(0001) AlZr3N2 surface (No. 194); ML-r2SCAN; adsorption energy of CO by r2SCAN -3.33 eV
amorphous (PbO)0.726(La2O3)0.274; ML-r2SCAN (remark: a learned potential made the glass); static dielectric constant 20.2